These calculated values have been blurred a little, so none is exact

formula & space group & system & method & remark & result \\
\hline
HfSiO4 & I41/amd & complex of an interstitial H atom and Ti on the Hf sublattice at nearest-neighbour separation & approximate HSE06 & - & ε(0/-2) referenced to the valence band edge 5.34 eV \\
monoclinic HfO2 & - & Ca replacing a Hf atom paired with a Cu interstitial & approximate HSE06 & the host may rearrange around Ca_Hf(0) & binding energy (positive if they attract) (between neutral defects) 6.33 eV \\
zircon, ZrSiO4 & - & Mo interstitial carrying total charge +2, unpaired electrons: 2 & approximate r2SCAN & - & migration enthalpy (along [0 0 1]) 0.56 eV \\
3C-SiC & - & complex of the P_Si substitutional defect and a single B atom replacing Si at nearest-neighbour separation & approximate HSE06 & - & Fermi-level-dependent binding energy at mid-gap 0.48 eV \\
BeO & P63mc & Au atom at an interstitial site in charge state +1, wurtzite & approximate r2SCAN & - & energy barrier for diffusion (excluding formation) (within the (0 0 1) plane) 1.12 eV \\
zinc-blende GaP & F-43m & Te substituting for P beside N at a P site & approximate HSE06 & - & complex binding energy, N_P(0) + Te_P(+1) → N_P–Te_P(+1) -0.26 eV \\
β-Ga2O3 & - & nearest-neighbour configuration of Mg at a site normally held by Ga and Fe at a site normally held by Ga & approximate HSE06 & - & binding energy (positive if they attract) (Fe_Ga(0) + Mg_Ga(0) → Fe_Ga–Mg_Ga(0)) 0.22 eV \\
Y2O3 & Ia-3 & vacancy-mediated Ti diffusion, bixbyite, on Y's site, paired with a vacancy of Y, charge -2 & approximate r2SCAN & - & kinetic barrier to long-range diffusion (in all three dimensions) 2.67 eV \\
diamond cubic Si & Fd-3m & complex of Se in place of one Si atom and a vacancy on the Si site & approximate HSE06 & - & thermodynamic 0/-1 level above the valence band 0.95 eV \\
hexagonal La2O3 & - & one F atom in place of a host O atom immediately neighbouring the Ge-on-La substitution & approximate HSE06 & the host may rearrange around F_O–Ge_La(-2) & ε(0/-2) above the valence band maximum 4.36 eV \\
monoclinic ZrO2 & - & La at a site normally held by Zr as a nearest neighbour of the Y_Zr substitutional defect & approximate HSE06 & - & binding energy (positive if they attract) (La_Zr(-1) + Y_Zr(-1) → La_Zr–Y_Zr(-2)) -0.08 eV \\
Hf0.5Zr0.5O2 in hafnia's polar orthorhombic form, with Hf and Zr in alternate (001) planes & - & La substituting for Zr and W on the Hf sublattice on neighbouring sites & approximate HSE06 & - & pair binding energy at total charge 0 0.84 eV \\
zinc-blende ZnSe & - & 1NN complex of substitutional Al on the Zn site with interstitial H & approximate HSE06 & - & binding energy associated with Al_Zn(+1) + H_i(+1) → Al_Zn–H_i(+2) -0.7 eV \\
diamond-cubic Ge & - & N_Ge-O_i complex & approximate HSE06 & - & pair binding energy (N_Ge(+1) + O_i(0) → N_Ge–O_i(+1)) 0.67 eV \\
α-quartz SiO2 & - & S on O's site next to Zr on Si's site & approximate HSE06 & some electrons of S_O–Zr_Si(-2) may be the host's own & binding energy (positive if they attract) (S_O(0) + Zr_Si(-1) + e⁻ → S_O–Zr_Si(-2)) 1.36 eV \\
diamond & - & Si-on-C substitution directly beside the Sn-on-C substitution & approximate HSE06 & Si_C–Sn_C(-2) may not be converged & transition level for 0/-2 relative to the VBM 3.66 eV \\
alpha-Al2O3 & R-3c & substitutional Ge on the Al site in the first coordination shell of the Ge-on-Al substitution & approximate HSE06 & - & E_C − ε(+2/0) 3.23 eV \\
SiGe, ordered as zinc blende (the real alloy is random) & - & Ga_Si substitution next to interstitial hydrogen & approximate HSE06 & - & charge-neutral pair binding energy 1.44 eV \\
bixbyite In2O3 & - & interstitial Hf atom in the +4 charge state & approximate r2SCAN & In r2SCAN a form with the displaced host atom further from the guest, or the host further rearranged, lies up to 0.9 eV below the lowest compact form & diffusion barrier (in all three dimensions) 1.14 eV \\
rock-salt MgO & - & nearest-neighbour pair of Ti substituting for Mg and F substituting for O & approximate HSE06 & - & binding energy associated with F_O(+1) + Ti_Mg(0) + e⁻ → F_O–Ti_Mg(0) 0.7 eV \\
hexagonal GaN & - & C_Ga-H_i pair & approximate HSE06 & - & +2/0 ionization level above the VBM 1.93 eV \\
AlN & P63mc & Li_int with charge +1, wurtzite & approximate HSE06 & - & migration enthalpy (along [0 0 1]) 1.23 eV \\
zinc-blende GaAs & - & N occupying one As site as a nearest neighbour of the H interstitial & approximate HSE06 & the host may rearrange around N_As–H_i(-1) & transition level for 0/-1 relative to the VBM 1.15 eV \\
zinc-blende GaSb & - & Si_Sb-Si_Sb complex & approximate HSE06 & - & neutral-state association energy -0.24 eV \\